Estimates, from a fitted model

# ML-estimated direct band gap [eV]
RbCl0.72Br0.28 is 7.2
Ga5AgTe8 is 1.2
Sn4SeTe3 is 0.05
SbBr5 is 2.0
La0.2Bi1.8S3 is 1.4
CaAgDyO3 is 4.0
SnTeRu is 0.78
Co0.74Mn0.26Cr2O4 is 2.9